* amorphous Ca₀.₆Hf₀.₄O₁.₄ gate dielectric on GaN: ML-r2SCAN with hybrid band edges (remark: a learned potential made the glass; this method failed a lab check) conduction band offset (Ca₀.₆Hf₀.₄O₁.₄ relative to GaN) 1.6 eV